Within ML-r²SCAN+U, MnPdO₃ in P2₁/c is found to have an incompressibility of 183 GPa.

a ZnGeP₂(1 1 2) slab in P4̄m2 was studied in ML-r²SCAN, where its valence band maximum below the vacuum level equals 5.37 eV.

an amorphous SiO₂–HfO₂ dielectric stack incorporating a layer of In–Eu–O with cation fractions of 75% In and 25% Eu was studied in ML-r²SCAN (remark: a learned potential made the glass; this method failed a lab check; the HfO2 is largely crystalline), where its shift in threshold voltage equals -0.225 V.

Within ML-r²SCAN+rVV10, a Hf₃TiO₈(1 0 3) slab in I4̄2m is found to have a surface energy σ of 1.78 J/m².